{"formula": "CoO3Ra2", "sg": "C2/c", "xc": "ML-r2SCAN meta-GGA", "electron density-of-states effective mass [m_e]": 2.4}
{"formula": "CaGaHoMg", "sg": "F-43m", "xc": "ML-r2SCAN meta-GGA", "reflectance at 450 nm [%]": 61}
{"formula": "YNi2(100) on Ni(100)", "xc": "ML-r²SCAN+rVV10", "d_min (film–substrate) [angstrom]": 2.3}
{"formula": "Au6Ba6Ga2La3Si13", "sg": "P4/mmm", "xc": "ML-r2SCAN meta-GGA", "v_F,rms [×10⁵ m/s]": 4.2}
{"formula": "Al2AsCuSe2", "sg": "I-4m2", "xc": "ML-r2SCAN meta-GGA", "maximum thickness-mode electromechanical coupling coefficient k_t² [%]": 0.0}
{"formula": "SnZr2O6", "sg": "Pmma", "xc": "ML-r²SCAN+rVV10", "volume [Å3/atom]": 12}
{"formula": "C16H15ClN2Ge2S", "sg": "P-1", "xc": "ML-r²SCAN+rVV10 shifted to the HSE06 gap", "E_onset (direct absorption, α = 10/μm) [eV]": 3.5}
{"formula": "Sr2B2O5(001) on Ag2ZnSnS4(110)", "xc": "ML-r²SCAN+rVV10", "d_min (film–substrate) [angstrom]": 2.0}
{"formula": "YCu4Zn", "sg": "F-43m", "xc": "ML-r2SCAN meta-GGA", "imaginary part of the interband dielectric function at 0.75 eV": 29}
{"formula": "Fr2RbIrF6", "sg": "P-1", "xc": "ML-r²SCAN+U", "E(next same-spin CB) − E(lowest CB) [eV]": 0.1}
{"formula": "OV2YZr", "sg": "C2/m", "xc": "ML-r2SCAN meta-GGA", "bare conduction-electron plasma energy E_p [eV]": 2.3}
{"formula": "H2Hf", "sg": "I4/mmm", "xc": "ML-r2SCAN meta-GGA", "L* value": 77}